ML-r2SCAN meta-GGA predicts that largely disordered Co3Zn on amorphous ZrO2 (remark: a learned potential made the glass) has an unrelaxed Wad of 1.55 J m⁻².
ML-r2SCAN meta-GGA predicts that crystalline Ti3Os on amorphous HfSiO4 (remark: a learned potential made the glass) has an unrelaxed Wad of 3.31 J m⁻².
ML-r2SCAN meta-GGA gives crystalline MoTiC₂ on an amorphous SiO₂ substrate (remark: a learned potential made the glass) an unrelaxed Wad of 0.59 J m⁻².
ML-r2SCAN meta-GGA gives crystalline MoTiC2 on amorphous ZrO2 with 7 O/nm² between them (remark: a learned potential made the glass) an unrelaxed Wad of 3.18 J m⁻².